Values estimated by a neural network for materials that may not exist (not simulated directly):

We ran ML-HSE06 + SOC on In0.1875Ga0.8125As0.5625Sb0.4375/In0.5Al0.3125Ga0.1875As on InAs(001) (remark: this method failed a lab check) and found that its electron barrier from In₀.₁₈₇₅Ga₀.₈₁₂₅As₀.₅₆₂₅Sb₀.₄₃₇₅ into In₀.₅Al₀.₃₁₂₅Ga₀.₁₈₇₅As is 0.0 eV.
We ran ML-HSE06 + SOC on AlAs0.25P0.75/MgS on GaAs(001) (remark: this method failed a lab check) and found that its electron barrier from AlAs₀.₂₅P₀.₇₅ into MgS is 0.6 eV.
We ran ML-HSE06 + SOC on the Al₀.₁₂₅Ga₀.₈₇₅As₀.₈₇₅Sb₀.₁₂₅–Cd₀.₁₈₇₅Zn₀.₈₁₂₅Se heterointerface on a (110) Ge substrate (remark: this method failed a lab check) and found that its electron barrier from Al₀.₁₂₅Ga₀.₈₇₅As₀.₈₇₅Sb₀.₁₂₅ into Zn₀.₈₁₂₅Cd₀.₁₈₇₅Se is -0.2 eV.
When the In₀.₃₁₂₅Al₀.₄₃₇₅Ga₀.₂₅N–Ga₀.₆₂₅Al₀.₃₇₅N heterointerface on a (10−10) Al₀.₁₈₇₅Ga₀.₈₁₂₅N substrate is calculated with ML-HSE06 + SOC (remark: this method failed a lab check), the electron barrier from In₀.₃₁₂₅Al₀.₄₃₇₅Ga₀.₂₅N into Al₀.₃₇₅Ga₀.₆₂₅N is 0.8 eV.
We ran ML-HSE06 + SOC on the Zn₀.₈₁₂₅Cd₀.₁₂₅Mg₀.₀₆₂₅S₀.₃₁₂₅Te₀.₆₈₇₅–Al₀.₄₃₇₅Ga₀.₅₆₂₅As₀.₃₁₂₅Sb₀.₆₈₇₅ heterointerface on a (001) GaAs substrate (remark: this method failed a lab check) and found that its electron barrier from Zn₀.₈₁₂₅Cd₀.₁₂₅Mg₀.₀₆₂₅S₀.₃₁₂₅Te₀.₆₈₇₅ into Al₀.₄₃₇₅Ga₀.₅₆₂₅As₀.₃₁₂₅Sb₀.₆₈₇₅ is 0.0 eV.
When InP/In0.5625Ga0.4375As0.4375P0.5625 on Al0.3125Ga0.6875As(001) is calculated with ML-HSE06 + SOC (remark: this method failed a lab check), the electron barrier from InP into In₀.₅₆₂₅Ga₀.₄₃₇₅As₀.₄₃₇₅P₀.₅₆₂₅ is 0.0 eV.
When the Cd₀.₃₇₅Zn₀.₆₂₅S–Ga₀.₁₂₅Al₀.₈₇₅As heterointerface on a (001) In₀.₁₈₇₅Al₀.₈₁₂₅As substrate is calculated with ML-HSE06 + SOC (remark: this method failed a lab check), the electron barrier from Zn₀.₆₂₅Cd₀.₃₇₅S into Al₀.₈₇₅Ga₀.₁₂₅As is 0.5 eV.
When the Cd₀.₆₂₅Hg₀.₃₇₅Te–CdTe heterointerface on a (001) CdTe substrate is calculated with ML-HSE06 + SOC (remark: this method failed a lab check), the electron barrier from Hg₀.₃₇₅Cd₀.₆₂₅Te into CdTe is 0.5 eV.
When Si0.9375Sn0.0625/Si0.40625Ge0.59375 on Si0.75Ge0.25(001) is calculated with ML-HSE06 + SOC (remark: this method failed a lab check), the electron barrier from Si₀.₉₃₇₅Sn₀.₀₆₂₅ into Si₀.₄₀₆₂₅Ge₀.₅₉₃₇₅ is 0.3 eV.
When the In₀.₁₈₇₅Al₀.₈₁₂₅As₀.₈₁₂₅P₀.₁₈₇₅–In₀.₁₂₅Al₀.₁₂₅Ga₀.₇₅P heterointerface on a (001) GaAs₀.₁₂₅P₀.₈₇₅ substrate is calculated with ML-HSE06 + SOC (remark: this method failed a lab check), the electron barrier from In₀.₁₈₇₅Al₀.₈₁₂₅As₀.₈₁₂₅P₀.₁₈₇₅ into In₀.₁₂₅Al₀.₁₂₅Ga₀.₇₅P is 0.4 eV.
When Hg0.5Mg0.5Te/CdS0.3125Te0.6875 on CdTe(110) is calculated with ML-HSE06 + SOC (remark: this method failed a lab check), the electron barrier from Hg₀.₅Mg₀.₅Te into CdS₀.₃₁₂₅Te₀.₆₈₇₅ is -0.3 eV.
When the Ga₀.₉₃₇₅Al₀.₀₆₂₅As–GaAs heterointerface on a (001) In₀.₀₆₂₅Ga₀.₉₃₇₅P substrate is calculated with ML-HSE06 + SOC (remark: this method failed a lab check), the electron barrier from Al₀.₀₆₂₅Ga₀.₉₃₇₅As into GaAs is 0.0 eV.